At the ML-DFT (r2SCAN) level, orthorhombic Sr₂VO₄ (remark: without LO-TO splitting) shows a highest-frequency Γ mode without LO–TO splitting of 798 cm-1.

According to ML-DFT (r2SCAN), Rb₂BiWO₄(PO₄) (Ibca) (remark: without LO-TO splitting) has a highest-frequency Γ mode without LO–TO splitting of 1102 cm-1.

According to ML-r2SCAN+U, Sr₂Zn(OH)₆ (P2₁/c) (remark: without LO-TO splitting) has a highest-frequency Γ mode without LO–TO splitting of 3775 cm-1.

At the ML-r2SCAN+rVV10 level, NaErTe₂ (R3̄m) (remark: without LO-TO splitting) shows a highest-frequency Γ mode without LO–TO splitting of 165 cm-1.

At the ML-r2SCAN+rVV10 level, YBiS₃ (P2₁/m) (remark: without LO-TO splitting) shows a highest-frequency Γ mode without LO–TO splitting of 313 cm-1.

According to ML-DFT (r2SCAN), Tl₂Ba₂CuO₆ (I4/mmm) (remark: without LO-TO splitting) has a highest-frequency Γ mode without LO–TO splitting of 578 cm-1.

At the ML-DFT (r2SCAN) level, LaPd₆In₆ (Immm) (remark: without LO-TO splitting) shows a highest-frequency Γ mode without LO–TO splitting of 186 cm-1.

At the ML-DFT (r2SCAN) level, BaAu₃Si (R3m) (remark: without LO-TO splitting) shows a highest-frequency Γ mode without LO–TO splitting of 330 cm-1.

According to ML-r2SCAN+U, YHfO₃ (Pnma) (remark: without LO-TO splitting) has a highest-frequency Γ mode without LO–TO splitting of 642 cm-1.

According to ML-DFT (r2SCAN), LaCu₄Ir₂Pt₃ (P6/mmm) (remark: without LO-TO splitting) has a highest-frequency Γ mode without LO–TO splitting of 273 cm-1.

At the ML-DFT (r2SCAN) level, Cs₃RbTb₄F₁₆ (P2₁/c) (remark: without LO-TO splitting) shows a highest-frequency Γ mode without LO–TO splitting of 480 cm-1.

At the ML-HSEsol level, Rb₂SrSnTe₄ (I4̄2m) (remark: without LO-TO splitting) shows a highest-frequency Γ mode without LO–TO splitting of 181 cm-1.

At the ML-r2SCAN+U level, alpha-NaVO(PO₄) (remark: without LO-TO splitting) shows a highest-frequency Γ mode without LO–TO splitting of 1134 cm-1.

According to ML-r2SCAN+rVV10, Sr₂Al₂Se₅ (Pbca) (remark: without LO-TO splitting) has a highest-frequency Γ mode without LO–TO splitting of 442 cm-1.

According to ML-r2SCAN+U, ZnNi3Se7 (R-3) (remark: without LO-TO splitting) has a highest-frequency Γ mode without LO–TO splitting of 267 cm-1.

According to ML-r2SCAN+U, MgCoTi₂O₆ (R3) (remark: without LO-TO splitting) has a highest-frequency Γ mode without LO–TO splitting of 716 cm-1.